## junction between Sn<sub>0.09375</sub>Si<sub>0.90625</sub> and Zn<sub>0.5625</sub>Hg<sub>0.4375</sub>S (substrate: Si<sub>0.75</sub>Ge<sub>0.25</sub>(001))
ML-HSE06 + SOC results
remark: this method failed a lab check
VBM of the first layer relative to the second layer: 0.98 eV

## junction between In<sub>0.25</sub>Ga<sub>0.75</sub>As<sub>0.25</sub>Sb<sub>0.75</sub> and Ga<sub>0.0625</sub>In<sub>0.9375</sub>P (substrate: InP(001))
ML-HSE06 + SOC results
remark: this method failed a lab check
VBM of the first layer relative to the second layer: 1.16 eV

## junction between Ga<sub>0.8125</sub>Al<sub>0.1875</sub>As and In<sub>0.125</sub>Ga<sub>0.875</sub>As<sub>0.125</sub>Sb<sub>0.875</sub> (substrate: GaP(001))
ML-HSE06 + SOC results
remark: this method failed a lab check
VBM of the first layer relative to the second layer: -1.25 eV

## In0.0625Ga0.9375As0.8125P0.1875/In0.875Ga0.125P on InP(001)
ML-HSE06 + SOC results
remark: this method failed a lab check
VBM of the first layer relative to the second layer: 0.52 eV

## junction between In<sub>0.1875</sub>Ga<sub>0.8125</sub>As<sub>0.5625</sub>Sb<sub>0.4375</sub> and Al<sub>0.4375</sub>In<sub>0.5625</sub>As (substrate: InP(001))
ML-HSE06 + SOC results
remark: this method failed a lab check
VBM of the first layer relative to the second layer: 0.64 eV

## junction between InP and Ga<sub>0.8125</sub>Al<sub>0.1875</sub>As (substrate: In<sub>0.75</sub>Al<sub>0.25</sub>P(110))
ML-HSE06 + SOC results
remark: this method failed a lab check
VBM of the first layer relative to the second layer: -0.32 eV

## junction between Al<sub>0.0625</sub>Ga<sub>0.9375</sub>As<sub>0.125</sub>Sb<sub>0.875</sub> and Al<sub>0.25</sub>In<sub>0.75</sub>P (substrate: GaSb(110))
ML-HSE06 + SOC results
remark: this method failed a lab check
VBM of the first layer relative to the second layer: 0.83 eV

## junction between GaP<sub>0.1875</sub>As<sub>0.8125</sub> and Al<sub>0.9375</sub>Ga<sub>0.0625</sub>As<sub>0.25</sub>P<sub>0.75</sub> (substrate: InP(001))
ML-HSE06 + SOC results
remark: this method failed a lab check
VBM of the first layer relative to the second layer: 0.65 eV

## In0.625Al0.0625Ga0.3125As/InAs0.5625P0.4375 on InP(001)
ML-HSE06 + SOC results
remark: this method failed a lab check
VBM of the first layer relative to the second layer: 0.09 eV

## junction between Ge<sub>0.09375</sub>Si<sub>0.90625</sub> and InP (substrate: Si<sub>0.75</sub>Ge<sub>0.25</sub>(001))
ML-HSE06 + SOC results
remark: this method failed a lab check
VBM of the first layer relative to the second layer: -0.09 eV

## junction between ZnSe and Ge<sub>0.0625</sub>Si<sub>0.9375</sub> (substrate: Ge(110))
ML-HSE06 + SOC results
remark: this method failed a lab check
VBM of the first layer relative to the second layer: -0.96 eV

## In0.25Ga0.75Sb/InP0.4375Sb0.5625 on In0.625Al0.375As(001)
ML-HSE06 + SOC results
remark: this method failed a lab check
VBM of the first layer relative to the second layer: 0.33 eV